# Surrogate-model predictions for possibly hypothetical materials

amorphous Ga85Ca8P7 oxide was studied in ML-r2SCAN with HSE06's shift (remark: a learned potential made the glass; this method failed a lab check), where its estimated band gap energy by the Tauc method equals 3.70 eV. Within ML-r2SCAN+rVV10, the Ga3SbTe2(0001) surface (P63/mmc) is found to have a work function Φ of 4.53 eV. Within ML-HSE06, Al3Cs2 (C2/c) is found to have an estimated energy band gap of 0.00 eV. Within ML-r2SCAN with HSE06 band edges, the As_Se defect in Li2CuAsSe2 (I-4m2) (remark: further charges may be stable) is found to have an acceptor ionization energy (0/-1) of 0.61 eV. AuGa2 on AlGaN2(0001) was studied in ML-r2SCAN with HSE06 band edges (remark: this method failed a lab check), where its electron injection barrier equals 1.61 eV. amorphous Ca–Hf–O (44.2 at.% Ca, 3.8 at.% Hf and 51.9 at.% O) was studied in ML-r²SCAN (remark: a learned potential made the glass), where its dielectric constant κ (static) equals 14.3. Li2NiC2O6 (R-3) was studied in ML-r2SCAN+rVV10, where its G-modulus equals 45.7 GPa. CaHo3O2 (Immm) was studied in ML-r²SCAN, where its resistivity ρ at 300 K equals 55 micro-ohm cm. Al2Mg25O28 (C2/m) was studied in ML-HSE06, where its estimated energy band gap equals 6.50 eV. Ni (111) on ZnF2 (100) was studied in ML-r2SCAN+rVV10 (remark: this method failed a lab check), where its work of separation (WoS) equals 0.78 J/m2. Within ML-r2SCAN with HSE06 band edges, Hf on In's site in AgInO2 (R-3m) (remark: further charges may be stable) is found to have an acceptor ionization energy (0/-1) of 2.02 eV. amorphous Ge0.6Mg0.4O1.6 on GaN was studied in ML-r2SCAN with hybrid band edges (remark: a learned potential made the glass; this method failed a lab check), where its conduction band offset (insulator relative to the semiconductor) equals 1.20 eV. Within ML-HSE06, Ca7Cd3In2Te9S4 (P4122) is found to have an ion-clamped dielectric constant of 6.50. CuPtBa6 (P-1) was studied in ML-r²SCAN, where its estimated energy band gap equals 0.00 eV. Mg4Ge (I4/m) was studied in ML-r2SCAN, from the Fermi surface, where its average Drude plasma frequency equals 6.71 eV. Within ML-r²SCAN, ZrNa11Sb5 (P32) (remark: without LO-TO splitting) is found to have a highest-frequency Γ mode without LO–TO splitting of 234 cm^-1.